Formula	Space group	Case	Theory	Remark	Result
Si$_{3}$N$_{4}$(10-10) (P31c)/AgCuS(001) (Cmcm) junction	-	-	ML-r2SCAN+rVV10 with HSE06 band edges	-	E$_{v}$(Si$_{3}$N$_{4}$) - E$_{v}$(AgCuS) -1.49 eV
amorphous As–Te (63 at.% As and 37 at.% Te)	-	-	ML-HSE06	a learned potential made the glass	predicted bandgap energy with band tails omitted 1.41 eV
malayaite (CaSnSiO$_{5}$)	-	(100) facet, from the bulk band edges	ML-r2SCAN	-	E$_{vac}$ − E$_{VBM}$ 7.21 eV
monoclinic Sr$_{5}$MgS$_{6}$	C2/m, #12	-	ML-r2SCAN	-	ε$_{inf}$ 4.49
monoclinic Mg$_{2}$Ge$_{2}$AsP$_{3}$	C2, #5	hydrogen at an interstitial site (H$_{\mathrm{i}}$), Δμ at the growth limit of lowest defect ΔH$_{f}$	ML-r2SCAN with HSE06 band edges	further charges may be stable	ΔH$_{f}$ (E$_{F}$ = E$_{VBM}$ + E$_{g}$/2) 1.52 eV
interface between La$_{5}$Si$_{3}$ and AlN(000-1)	-	-	ML-r2SCAN with HSE06 band edges	this method failed a lab check	barrier height Φ$_{Bn}$ 2.76 eV
tetragonal Sr$_{2}$Au$_{4}$InGa$_{3}$	P-4m2, #115	-	ML-r2SCAN	-	bulk modulus B 75 GPa
amorphous As–Se–S (15 at.% As, 77 at.% Se and 8 at.% S)	-	-	ML-HSE06	a learned potential made the glass	predicted bandgap energy with band tails omitted 2.22 eV
monoclinic Rb$_{2}$CaNp$_{3}$O$_{12}$	C2/m, #12	V$_{\mathrm{O}}$ migration, path: the easiest	ML-r2SCAN on a learned potential's paths	-	migration barrier E$_{m}$ 0.73 eV
DyHf2Cu9	P63/mmc	(20-21) surface	ML-r2SCAN	-	WF 3.95 eV
Cu3Au(111) on TiO2(100) (rutile structure)	-	-	ML-r2SCAN+rVV10 with HSE06 band edges	-	barrier height Φ$_{Bn}$ 0.29 eV
Ta2Co on GaAs(001)	-	-	ML-r2SCAN with HSE06 band edges	this method failed a lab check	barrier height Φ$_{Bn}$ 0.71 eV
amorphous Si-Al-O-N (cation ratio Si:Al = 73:27, N/(N+O) = 0.48)	-	-	ML-r2SCAN+rVV10	a learned potential made the glass	Young's modulus E 169 GPa
RaH2	Fm-3m	K on Ra's site	ML-r2SCAN with HSE06 band edges	further charges may be stable	acceptor level (0/1-) above E$_{v}$ 0.82 eV
orthorhombic Y$_{4}$Ta$_{5}$V$_{3}$C$_{6}$	Fmmm, #69	-	ML-r2SCAN	-	predicted E$_{gap}$ 0.00 eV
amorphous TeBiLaO$_{x}$ (Te:Bi:La = 67:28:5)	-	-	ML-r2SCAN with HSE06's shift	a learned potential made the glass; this method failed a lab check	predicted optical gap E$_{opt}$ from Tauc extrapolation 3.60 eV